Output of a DFT surrogate for possibly hypothetical materials:

[an ML model of a dielectric-dependent hybrid with spin–orbit coupling] β-Al0.25In0.5Ga1.25O3/β-Al1.25In0.25Ga0.5O3, pseudomorphic on β-Al1.5Ga0.5O3(010) (remark: this method failed a lab check): ΔEv (β-Al0.25In0.5Ga1.25O3 relative to β-Al1.25In0.25Ga0.5O3) = 0.36 eV
[an ML model of a dielectric-dependent hybrid with spin–orbit coupling] BiLuO3/LaScO3, pseudomorphic on Sr0.5Pb0.5Hf0.25Ti0.75O3(001) (remark: this method failed a lab check): ΔEv (BiLuO3 relative to LaScO3) = 1.05 eV
[an ML model of a dielectric-dependent hybrid with spin–orbit coupling] β-AlGaO3/β-Ga2O3, pseudomorphic on β-Al0.5In0.25Ga1.25O3(001) (remark: this method failed a lab check): ΔEv (β-AlGaO3 relative to β-Ga2O3) = -0.10 eV
[an ML model of a dielectric-dependent hybrid with spin–orbit coupling] LaInO3/Y0.5La0.5InO3, pseudomorphic on LaScO3(001) (remark: this method failed a lab check): ΔEv (LaInO3 relative to La0.5Y0.5InO3) = 0.10 eV
[an ML model of a dielectric-dependent hybrid with spin–orbit coupling] La0.5Y0.5Al0.25In0.75O3/LaY0.5Al0.5O3, pseudomorphic on YAlO3(001) (remark: this method failed a lab check): ΔEv (La0.5Y0.5Al0.25In0.75O3 relative to LaAl0.5Y0.5O3) = 0.27 eV
[an ML model of a dielectric-dependent hybrid with spin–orbit coupling] Pb0.5Ba0.5ZrO3/Ba0.5Sr0.5Hf0.75Sn0.25O3, pseudomorphic on Ba0.5Pb0.5Hf0.75Ge0.25O3(001) (remark: this method failed a lab check): ΔEv (Ba0.5Pb0.5ZrO3 relative to Ba0.5Sr0.5Hf0.75Sn0.25O3) = 1.07 eV
[an ML model of a dielectric-dependent hybrid with spin–orbit coupling] CaHfO3/NaSbO3, pseudomorphic on NdGaO3(001) (remark: this method failed a lab check): ΔEv (CaHfO3 relative to NaSbO3) = 0.65 eV
[an ML model of a dielectric-dependent hybrid with spin–orbit coupling] CaGe0.25Sn0.75O3/Sr0.5Ba0.5TiO3, pseudomorphic on YScO3(001) (remark: this method failed a lab check): ΔEv (CaSn0.75Ge0.25O3 relative to Ba0.5Sr0.5TiO3) = -0.97 eV
[an ML model of a dielectric-dependent hybrid with spin–orbit coupling] β-Ga0.75Al1.25O3/β-Ga2O3, pseudomorphic on β-Al0.5In0.5GaO3(−201) (remark: this method failed a lab check): ΔEv (β-Al1.25Ga0.75O3 relative to β-Ga2O3) = -0.23 eV
[an ML model of a dielectric-dependent hybrid with spin–orbit coupling] PbTiO3/Na0.5K0.5TaO3, pseudomorphic on PrScO3(001) (remark: this method failed a lab check): ΔEv (PbTiO3 relative to K0.5Na0.5TaO3) = 1.11 eV
[an ML model of a dielectric-dependent hybrid with spin–orbit coupling] BiSc0.25Al0.75O3/NaSb0.25Nb0.75O3, pseudomorphic on LaAlO3(001) (remark: this method failed a lab check): ΔEv (BiAl0.75Sc0.25O3 relative to NaNb0.75Sb0.25O3) = 1.29 eV
[an ML model of a dielectric-dependent hybrid with spin–orbit coupling] β-AlGaO3/β-Al0.75In0.25GaO3 on β-In0.25Ga1.75O3(010) (remark: this method failed a lab check): ΔEv (β-AlGaO3 relative to β-Al0.75In0.25GaO3) = 0.00 eV
[an ML model of a dielectric-dependent hybrid with spin–orbit coupling] Na0.5Ag0.5Ta0.5Nb0.5O3/LaAlO3, pseudomorphic on Na0.5Ag0.5SbO3(001) (remark: this method failed a lab check): ΔEv (Na0.5Ag0.5Ta0.5Nb0.5O3 relative to LaAlO3) = 0.66 eV
[an ML model of a dielectric-dependent hybrid with spin–orbit coupling] LaScO3/NaSbO3, pseudomorphic on SrZr0.25Hf0.75O3(001) (remark: this method failed a lab check): ΔEv (LaScO3 relative to NaSbO3) = 0.32 eV
[an ML model of a dielectric-dependent hybrid with spin–orbit coupling] NaTaO3/Ba0.5Ca0.5Sn0.25Ge0.75O3, pseudomorphic on La0.5Y0.5Ga0.25Sc0.75O3(001) (remark: this method failed a lab check): ΔEv (NaTaO3 relative to Ba0.5Ca0.5Sn0.25Ge0.75O3) = -0.08 eV
[an ML model of a dielectric-dependent hybrid with spin–orbit coupling] BaZrO3/Ba0.5Pb0.5Zr0.5Sn0.5O3, pseudomorphic on LaIn0.5Lu0.5O3(001) (remark: this method failed a lab check): ΔEv (BaZrO3 relative to Ba0.5Pb0.5Zr0.5Sn0.5O3) = -0.48 eV
[an ML model of a dielectric-dependent hybrid with spin–orbit coupling] Pb0.5Ba0.5ZrO3/Pb0.5Ba0.5TiO3, pseudomorphic on BaZr0.75Ti0.25O3(001) (remark: this method failed a lab check): ΔEv (Ba0.5Pb0.5ZrO3 relative to Ba0.5Pb0.5TiO3) = -0.18 eV
[an ML model of a dielectric-dependent hybrid with spin–orbit coupling] β-AlGaO3/β-Al0.5In0.25Ga1.25O3 on β-AlGaO3(001) (remark: this method failed a lab check): ΔEv (β-AlGaO3 relative to β-Al0.5In0.25Ga1.25O3) = -0.24 eV
[an ML model of a dielectric-dependent hybrid with spin–orbit coupling] Sr0.5Pb0.5ZrO3/Ca0.5Pb0.5ZrO3 on LaYO3(001) (remark: this method failed a lab check): ΔEv (Sr0.5Pb0.5ZrO3 relative to Ca0.5Pb0.5ZrO3) = -0.09 eV
[an ML model of a dielectric-dependent hybrid with spin–orbit coupling] BaSn0.5Zr0.5O3/KSb0.5Nb0.5O3, pseudomorphic on BiScO3(001) (remark: this method failed a lab check): ΔEv (BaZr0.5Sn0.5O3 relative to KNb0.5Sb0.5O3) = -0.18 eV
[an ML model of a dielectric-dependent hybrid with spin–orbit coupling] KTaO3/AgNbO3, pseudomorphic on LaScO3(001) (remark: this method failed a lab check): ΔEv (KTaO3 relative to AgNbO3) = -0.75 eV
[an ML model of a dielectric-dependent hybrid with spin–orbit coupling] Pb0.5Sr0.5ZrO3/Pb0.5Ca0.5SnO3, pseudomorphic on SrTiO3(001) (remark: this method failed a lab check): ΔEv (Sr0.5Pb0.5ZrO3 relative to Ca0.5Pb0.5SnO3) = 0.28 eV
[an ML model of a dielectric-dependent hybrid with spin–orbit coupling] Pb0.5Ba0.5SnO3/YInO3, pseudomorphic on LaInO3(001) (remark: this method failed a lab check): ΔEv (Ba0.5Pb0.5SnO3 relative to YInO3) = -0.11 eV
[an ML model of a dielectric-dependent hybrid with spin–orbit coupling] β-Ga1.25Al0.75O3/β-In0.5Al1.5O3, pseudomorphic on β-Al1.25In0.25Ga0.5O3(010) (remark: this method failed a lab check): ΔEv (β-Al0.75Ga1.25O3 relative to β-Al1.5In0.5O3) = 0.26 eV
[an ML model of a dielectric-dependent hybrid with spin–orbit coupling] β-Al0.25In0.5Ga1.25O3/β-Al1.5In0.5O3 on β-Al0.25In0.25Ga1.5O3(010) (remark: this method failed a lab check): ΔEv (β-Al0.25In0.5Ga1.25O3 relative to β-Al1.5In0.5O3) = 0.37 eV
[an ML model of a dielectric-dependent hybrid with spin–orbit coupling] β-Ga1.25Al0.75O3/β-Al1.25In0.25Ga0.5O3, pseudomorphic on β-Al1.25Ga0.75O3(001) (remark: this method failed a lab check): ΔEv (β-Al0.75Ga1.25O3 relative to β-Al1.25In0.25Ga0.5O3) = 0.09 eV
[an ML model of a dielectric-dependent hybrid with spin–orbit coupling] AgNbO3/Na0.5K0.5SbO3, pseudomorphic on LaAl0.5Ga0.5O3(001) (remark: this method failed a lab check): ΔEv (AgNbO3 relative to K0.5Na0.5SbO3) = 1.76 eV
[an ML model of a dielectric-dependent hybrid with spin–orbit coupling] AgNbO3/CaSn0.5Hf0.5O3, pseudomorphic on Ba0.5Pb0.5Ti0.25Ge0.75O3(001) (remark: this method failed a lab check): ΔEv (AgNbO3 relative to CaHf0.5Sn0.5O3) = 1.48 eV
[an ML model of a dielectric-dependent hybrid with spin–orbit coupling] β-Al0.25Ga1.75O3/β-Al1.25In0.25Ga0.5O3 on β-Al0.5Ga1.5O3(001) (remark: this method failed a lab check): ΔEv (β-Al0.25Ga1.75O3 relative to β-Al1.25In0.25Ga0.5O3) = 0.19 eV
[an ML model of a dielectric-dependent hybrid with spin–orbit coupling] Sr0.5Pb0.5Sn0.5Ti0.5O3/La0.5Bi0.5Al0.25Sc0.75O3, pseudomorphic on K0.5Ag0.5NbO3(001) (remark: this method failed a lab check): ΔEv (Sr0.5Pb0.5Sn0.5Ti0.5O3 relative to La0.5Bi0.5Al0.25Sc0.75O3) = -0.08 eV
[an ML model of a dielectric-dependent hybrid with spin–orbit coupling] β-Ga1.75Al0.25O3/β-In0.5Al0.5GaO3, pseudomorphic on β-Al0.75Ga1.25O3(−201) (remark: this method failed a lab check): ΔEv (β-Al0.25Ga1.75O3 relative to β-Al0.5In0.5GaO3) = -0.48 eV
[an ML model of a dielectric-dependent hybrid with spin–orbit coupling] β-AlGa0.5In0.5O3/β-Ga1.75In0.25O3, pseudomorphic on β-Al0.75In0.25GaO3(001) (remark: this method failed a lab check): ΔEv (β-AlIn0.5Ga0.5O3 relative to β-In0.25Ga1.75O3) = 0.01 eV